Estimated by a model fitted to DFT

monoclinic HfO2 (P21/c), first-neighbour pair formed by the Nb_Hf substitutional defect and the Br_O substitutional defect
functional: ML-predicted HSE06
binding energy, neutral complex from neutral partners: 1.56 eV

HfZrO4 (Pc), N on O's site next to a vacancy of Zr, an ordered alloy
functional: surrogate HSE06
reaction energy gain for N_O(+3) + v_Zr(0) → N_O–v_Zr(+3): 5.52 eV

α-Al2O3, As on O's site next to F on O's site
functional: estimated HSE06
binding energy (positive if they attract) (between neutral defects): 5.27 eV

InGaZnO4 (P2/m), Co_i-K_i complex, an ordered alloy
functional: surrogate HSE06
binding energy for all-neutral constituents: -0.23 eV

β-Si3N4, Mg_Si-Na_i pair
functional: surrogate HSE06
energy released by the reaction Mg_Si(-1) + Na_i(+1) → Mg_Si–Na_i(0): 1 eV

bixbyite In2O3 (Ia-3), Mo on In's site next to P on In's site
functional: ML-estimated HSE06
binding energy (positive if they attract) (Fermi level at the conduction band's bottom): 0.44 eV

4H-SiC (P63mc), Mo replacing a Si atom next to substitutional N on the C sublattice
functional: ML-estimated HSE06
pair binding energy at total charge 0: 1.3 eV

fluorite CaF2, P at a site normally held by F as a nearest neighbour of the Cl-on-F substitution
functional: ML-HSE06
binding energy (positive if they attract) (Fermi level at mid-gap): 1.26 eV

baddeleyite (ZrO2), nearest-neighbour pair of Ag occupying one Zr site and Be at an interstitial site
functional: ML-estimated HSE06
binding energy of the neutral pair: 7.57 eV

wurtzite ZnO, Mg on Zn's site next to N on O's site
functional: ML-HSE06
binding energy (positive if they attract) (Fermi level at the conduction band's bottom): -0.16 eV

C-type Sc2O3, N on O's site next to interstitial Cl
functional: surrogate HSE06
binding energy (positive if they attract) (between neutral defects): 2.06 eV

zinc-blende CdTe (F-43m), 1NN complex of Ga on the Cd sublattice with C substituting for Te
functional: surrogate HSE06
binding energy of the complex formed via C_Te(0) + Ga_Cd(+1) → C_Te–Ga_Cd(+1): 0.2 eV

rutile SnO2, complex of substitutional B on the Sn sublattice and substitutional W on the Sn sublattice
functional: ML-predicted HSE06
binding energy of the neutral pair: 2.64 eV

zinc-blende ZnTe, nearest-neighbour pair of the K-on-Zn substitution and C occupying one Te site
functional: ML-predicted HSE06
complex binding energy with E_F at mid-gap: -0.27 eV

α-quartz SiO2, P in place of one Si atom paired with substitutional Zn on the Si sublattice
functional: ML-predicted HSE06
pair binding energy at total charge -1: 2.47 eV

cubic BN, Ca_B-Si_B pair
functional: surrogate HSE06
binding energy of the +1 complex: 0.31 eV